Formula & Symmetry & System & Functional & Remark & Result \\
\hline
Ta2VRu intermetallic & P4/mmm, tetragonal & neutral Va_Ru center, Ru-rich & ML-DFT-r2SCAN & - & formation energy E_f 3.53 eV \\
manganese rhodium antimonide MnRh3Sb4 & P2/m, monoclinic & (100) surface & ML-DFT-r2SCAN & - & surface energy per unit area 0.98 J m⁻² \\
AgSnGeSe4 & Imma, orthorhombic & - & ML-DFT-HSE06 & - & estimated electronic band gap 0.00 eV \\
P63mc CuI(11-20) on I-42d AgAlTe2(101) & - & - & ML-r2SCAN+rVV10 with HSE06 band edges & - & valence band lineup (CuI measured from AgAlTe2) 0.10 eV \\
yttrium vanadium iridium antimonide YVIr2Sb2 & Pmn21, orthorhombic & (010) surface & ML-DFT-r2SCAN & - & ionization potential (IP) 3.44 eV \\
amorphous SiO2/HfO2 gate stack with 75% Zr–25% W oxide dipole layer & - & - & ML-DFT-r2SCAN & a learned potential made the glass; this method failed a lab check; the HfO2 is largely crystalline & threshold voltage shift ΔV_th -0.124 V \\
erbium copper tungsten oxide ErCuW2O8 & P-1, triclinic & W_Er center, in the growth that favours it most & ML-r2SCAN with HSE06 band edges & further charges may be stable & defect formation energy E^f for a mid-gap Fermi level 3.46 eV \\
Lu3Ga5O12 garnet & - & Zr_Lu center & ML-r2SCAN with HSE06 band edges & further charges may be stable & charge-state transition level (1+/0) referenced to the VBM 4.55 eV \\
largely disordered Y3Tl on amorphous ZrO2 with 4.5 O/nm² between them & - & - & ML-DFT-r2SCAN & a learned potential made the glass & work of separation W_sep without relaxation 4.60 J m⁻² \\
TiGaMg2 intermetallic & I4/mmm, tetragonal & (103) surface & ML-DFT-r2SCAN & - & vacuum work function 3.82 eV \\
La3Ba on amorphous ZrO2 & - & - & ML-DFT-r2SCAN & a learned potential made the glass; this method failed a lab check & effective workfunction Φ_eff 3.55 eV \\
SrTeON2 & Pna21 & - & ML-r2SCANh & - & estimated electronic band gap 3.12 eV \\